Estimated by a model fitted to DFT

## molybdenum dioxide (001) (P4$_{2}$/mnm) on chromium (110) (Im$\bar{3}$m)
ML-r²SCAN+rVV10 results
work of interfacial separation: 2.98 J m⁻²